Estimated by a model fitted to DFT

C2/m TaSb2(10-1) on P41212 TeO2(100) was studied in estimated r2SCAN+rVV10 (remark: this method failed a lab check: work of separation), where its work of separation equals 0.38 J/m².